β-(Al0.125Ga0.875)2O3/β-LuScO3 heterojunction on β-AlGaO3(010) by an ML model of a dielectric-dependent hybrid with spin–orbit coupling (remark: this method failed a lab check) → conduction-band offset (β-LuScO3 minus β-Al0.25Ga1.75O3) 1.83 eV
Ca0.5Pb0.5HfO3/KTaO3 heterojunction on NdScO3(001) by an ML model of a dielectric-dependent hybrid with spin–orbit coupling (remark: this method failed a lab check) → conduction-band offset (KTaO3 minus Ca0.5Pb0.5HfO3) -1.73 eV
β-(Al0.75Ga0.25)2O3/β-AlGaO3 heterojunction on β-Al1.25In0.25Ga0.5O3(−201) by an ML model of a dielectric-dependent hybrid with spin–orbit coupling (remark: this method failed a lab check) → conduction-band offset (β-AlGaO3 minus β-Al1.5Ga0.5O3) -0.38 eV
β-Al0.25In0.5Ga1.25O3/β-(In0.125Ga0.875)2O3 heterojunction on β-Lu1.25In0.5Ga0.25O3(−201) by an ML model of a dielectric-dependent hybrid with spin–orbit coupling (remark: this method failed a lab check) → conduction-band offset (β-In0.25Ga1.75O3 minus β-Al0.25In0.5Ga1.25O3) -0.12 eV
LaGa0.75Sc0.25O3/KTa0.25Sb0.75O3 heterojunction on YScO3(001) by an ML model of a dielectric-dependent hybrid with spin–orbit coupling (remark: this method failed a lab check) → conduction-band offset (KTa0.25Sb0.75O3 minus LaGa0.75Sc0.25O3) -3.80 eV
BiSc0.5In0.5O3/AgTaO3 heterojunction on BiScO3(001) by an ML model of a dielectric-dependent hybrid with spin–orbit coupling (remark: this method failed a lab check) → conduction-band offset (AgTaO3 minus BiSc0.5In0.5O3) -0.45 eV
PbHf0.75Sn0.25O3/LaSc0.5Lu0.5O3 heterojunction on Ca0.5Pb0.5Sn0.5Ge0.5O3(001) by an ML model of a dielectric-dependent hybrid with spin–orbit coupling (remark: this method failed a lab check) → conduction-band offset (LaSc0.5Lu0.5O3 minus PbHf0.75Sn0.25O3) 2.85 eV
LaGaO3/LaAl0.25Sc0.75O3 heterojunction on BaHf0.75Ti0.25O3(001) by an ML model of a dielectric-dependent hybrid with spin–orbit coupling (remark: this method failed a lab check) → conduction-band offset (LaAl0.25Sc0.75O3 minus LaGaO3) 0.98 eV
KNb0.5Sb0.5O3/BaZrO3 heterojunction on Ba0.5Pb0.5Sn0.5Ti0.5O3(001) by an ML model of a dielectric-dependent hybrid with spin–orbit coupling (remark: this method failed a lab check) → conduction-band offset (BaZrO3 minus KNb0.5Sb0.5O3) 0.92 eV
K0.5Ag0.5TaO3/LaAl0.75Sc0.25O3 heterojunction on SrTiO3(001) by an ML model of a dielectric-dependent hybrid with spin–orbit coupling (remark: this method failed a lab check) → conduction-band offset (LaAl0.75Sc0.25O3 minus K0.5Ag0.5TaO3) 2.29 eV
BiScO3/YIn0.75Lu0.25O3 heterojunction on PrScO3(001) by an ML model of a dielectric-dependent hybrid with spin–orbit coupling (remark: this method failed a lab check) → conduction-band offset (YIn0.75Lu0.25O3 minus BiScO3) 1.11 eV
KNb0.75Sb0.25O3/NaSbO3 on SrTiO3(001) by an ML model of a dielectric-dependent hybrid with spin–orbit coupling (remark: this method failed a lab check) → conduction-band offset (NaSbO3 minus KNb0.75Sb0.25O3) -0.47 eV
Sr0.5Pb0.5Zr0.25Hf0.75O3/BiScO3 heterojunction on PbSn0.5Ti0.5O3(001) by an ML model of a dielectric-dependent hybrid with spin–orbit coupling (remark: this method failed a lab check) → conduction-band offset (BiScO3 minus Sr0.5Pb0.5Zr0.25Hf0.75O3) -0.67 eV
BaTiO3/LaInO3 on Sr0.5Pb0.5Sn0.75Ti0.25O3(001) by an ML model of a dielectric-dependent hybrid with spin–orbit coupling (remark: this method failed a lab check) → conduction-band offset (LaInO3 minus BaTiO3) 1.62 eV
Sr0.5Pb0.5Zr0.25Hf0.75O3/SrHf0.5Ti0.5O3 heterojunction on LaScO3(001) by an ML model of a dielectric-dependent hybrid with spin–orbit coupling (remark: this method failed a lab check) → conduction-band offset (SrHf0.5Ti0.5O3 minus Sr0.5Pb0.5Zr0.25Hf0.75O3) -0.50 eV
KTaO3/LaScO3 heterojunction on BaSnO3(001) by an ML model of a dielectric-dependent hybrid with spin–orbit coupling (remark: this method failed a lab check) → conduction-band offset (LaScO3 minus KTaO3) 2.42 eV
Sr0.5Pb0.5ZrO3/KTaO3 heterojunction on La0.5Y0.5Sc0.75Lu0.25O3(001) by an ML model of a dielectric-dependent hybrid with spin–orbit coupling (remark: this method failed a lab check) → conduction-band offset (KTaO3 minus Sr0.5Pb0.5ZrO3) -1.42 eV
Y0.5Bi0.5Al0.25In0.75O3/Ba0.5Ca0.5SnO3 heterojunction on Sr0.5Pb0.5Zr0.75Ge0.25O3(001) by an ML model of a dielectric-dependent hybrid with spin–orbit coupling (remark: this method failed a lab check) → conduction-band offset (Ba0.5Ca0.5SnO3 minus Y0.5Bi0.5Al0.25In0.75O3) -1.69 eV
CaTiO3/LaScO3 heterojunction on Ba0.5Ca0.5TiO3(001) by an ML model of a dielectric-dependent hybrid with spin–orbit coupling (remark: this method failed a lab check) → conduction-band offset (LaScO3 minus CaTiO3) 2.45 eV
La0.5Bi0.5Ga0.25Sc0.75O3/Sr0.5Pb0.5TiO3 heterojunction on KTaO3(001) by an ML model of a dielectric-dependent hybrid with spin–orbit coupling (remark: this method failed a lab check) → conduction-band offset (Sr0.5Pb0.5TiO3 minus La0.5Bi0.5Ga0.25Sc0.75O3) -1.12 eV
β-Al0.5In0.5GaO3/β-(Al0.125Ga0.875)2O3 heterojunction on β-AlIn0.25Ga0.75O3(−201) by an ML model of a dielectric-dependent hybrid with spin–orbit coupling (remark: this method failed a lab check) → conduction-band offset (β-Al0.25Ga1.75O3 minus β-Al0.5In0.5GaO3) 0.09 eV
LaScO3/K0.5Na0.5SbO3 heterojunction on LSAT(001) by an ML model of a dielectric-dependent hybrid with spin–orbit coupling (remark: this method failed a lab check) → conduction-band offset (K0.5Na0.5SbO3 minus LaScO3) -4.04 eV
Y0.5Bi0.5InO3/K0.5Na0.5TaO3 on GdScO3(001) by an ML model of a dielectric-dependent hybrid with spin–orbit coupling (remark: this method failed a lab check) → conduction-band offset (K0.5Na0.5TaO3 minus Y0.5Bi0.5InO3) -1.21 eV
Ba0.5Ca0.5Hf0.25Sn0.75O3/Ba0.5Pb0.5Zr0.75Ge0.25O3 heterojunction on BiScO3(001) by an ML model of a dielectric-dependent hybrid with spin–orbit coupling (remark: this method failed a lab check) → conduction-band offset (Ba0.5Pb0.5Zr0.75Ge0.25O3 minus Ba0.5Ca0.5Hf0.25Sn0.75O3) 0.41 eV